## SrCaHgP$_2$ (Cmc2$_1$), P$_\text{i}$ migration, path: the easiest
ML-HSE06 on a learned potential's paths results
migration barrier: 0.70 eV

## Cd$_2$GeS$_4$ (I-4), Ge vacancy migration, ion charge: 1, path: the easiest
ML-r2SCAN on a learned potential's paths results
migration barrier: 1.54 eV